Estimates from a network trained on simulations for possibly hypothetical materials

* Mg6As3Pt4O8 (space group Pm): ML-r2SCAN lateral contraction ratio ν 0.296
* ZnRh2ZrO6 (space group R3): ML-r2SCAN phonon band centre 365 cm^-1